Learned estimates of DFT results for real and hypothetical materials (not simulated directly).

ML-r2SCAN+rVV10 predicts that monoclinic C11H10O2 (P21) has a valence-band hole effective mass of 8 m_0.
ML-r²SCAN gives the (110) surface plane of monoclinic CrO2 (chromium dioxide) (C2) a work function of 6.3 eV.